| Compound | Theory | Remark | Work of adhesion (at most twice the metal's surface energy) [J/m²] |
|---|---|---|---|
| Os(0001) coating on BaO(001) | ML-r2SCAN+rVV10 | this method failed a lab check | 1.0 |
| Co(0001) on Y2SiO5(−111) (X2 oxyorthosilicate structure) | ML-r2SCAN+rVV10 | this method failed a lab check | 1.2 |
| Tl(0001) coating on WSi$_{2}$(101) | ML-r2SCAN+rVV10 | this method failed a lab check | 0.9 |
| Au(001) coating on LaGaO$_{3}$(010) | ML-r2SCAN+rVV10 | this method failed a lab check | 1.5 |
| K(110) coating on Al-terminated Ti$_{3}$AlC$_{2}$(0001) | ML-r2SCAN+rVV10 | this method failed a lab check | 0.25 |
| W(110) coating on C49-structured TiSi$_{2}$(010) | ML-r2SCAN+rVV10 | this method failed a lab check | 4.4 |
| Cd(0001) on NbC(001) (rock salt structure) | ML-r2SCAN+rVV10 | this method failed a lab check | 0.9 |
| Pd(001) coating on Zr-terminated CaZrO$_{3}$(010) | ML-r2SCAN+rVV10 | this method failed a lab check | 1.6 |